## Sr2Ca4Zn3Ga6Ni in Pm
ML-r2SCAN meta-GGA results
electron-phonon resistivity at 300 K: 49 μΩ cm

## AgBa<sub>2</sub>Pd<sub>5</sub>Y<sub>3</sub> in P-6m2, no. 187
ML-r2SCAN meta-GGA results
G-modulus: 21.2 GPa

## Gd<sub>3</sub>Ge<sub>3</sub>La<sub>11</sub>O<sub>5</sub>V<sub>4</sub> in Cm, no. 8
ML-r2SCAN meta-GGA results
plasma frequency ω<sub>p</sub>: 1.45 eV

## hexagonal YSi<sub>2</sub>(10-10) contact on tetragonal Bi<sub>2</sub>MgO<sub>6</sub>(100)
ML-r2SCAN+rVV10 with HSE06 band edges results
remark: this method failed a lab check
n-SBH: -0.98 eV

## O<sub>32</sub>Rb<sub>2</sub>Ta<sub>15</sub> in R-3, no. 148
ML-HSE06 hybrid DFT results
predicted E<sub>gap</sub>: 0.30 eV

## glassy GaSiAsTeSe (atomic ratio Ga:Si:As:Te:Se = 14:34:6:19:27)
an ML model of a learned potential results
ρ<sub>mass</sub>: 4.04 g/cc

## Au<sub>3</sub>Bi<sub>2</sub>Cs<sub>3</sub> in C2/c, no. 15, Bi-site Sn
ML-r2SCAN with HSE06 band edges results
remark: further charges may be stable
(0/-) charge transition level above the VBM: 0.63 eV

## Y2OS2 in P21/c, Nd on Y's site, in the growth that favours it most
ML-r2SCAN with HSE06 band edges results
remark: further charges may be stable
formation energy with the Fermi level at midgap: 0.20 eV

## glassy Zn–Ge–Zr–O (20.5 at.% Zn, 14.5 at.% Ge, 5.2 at.% Zr and 59.8 at.% O)
ML-r2SCAN meta-GGA results
remark: a learned potential made the glass
DC dielectric constant: 12.6

## Fd-3m ZnAl2O4(110) on Ama2 Sr2GeSe4(100)
ML-r2SCAN+rVV10 with HSE06 band edges results
E<sub>v</sub>(ZnAl<sub>2</sub>O<sub>4</sub>) - E<sub>v</sub>(Sr<sub>2</sub>GeSe<sub>4</sub>): -1.86 eV

## Fr2ZnF6 in P42/mnm, F vacancy
ML-DD-RSH-CAM results
remark: further charges may be stable
(+/0) charge transition level above the VBM: 2.97 eV

## BaBi<sub>8</sub>O in P-3m1, no. 164
ML-r2SCAN meta-GGA results
predicted E<sub>gap</sub>: 0.00 eV